Surrogate-model predictions

1. litharge-type SnO, silicon atom occupying a tin site beside a Si_O substitution: ML-predicted HSE06 binding energy of the neutral pair 0.79 eV